# Machine-learning estimates for possibly hypothetical materials (not calculations)

Calculations on Nd3Al2CrO9 (#62) with ML-r2SCAN+U (remark: 4f levels left out) yield a predicted band gap with spin-orbit coupling of 3.45 eV.

With ML-HSE06, we obtain for Rb2Ag2ThS4 (#12) a predicted band gap with spin-orbit coupling of 2.38 eV.

Calculations on Sr6CuAgPtAu (#146) with ML-r2SCAN yield a predicted band gap with spin-orbit coupling of 0.00 eV.

Calculations on LaNbO4 (#141) with ML-GW (G0W0 from r2SCAN) yield a predicted band gap with spin-orbit coupling of 6.47 eV.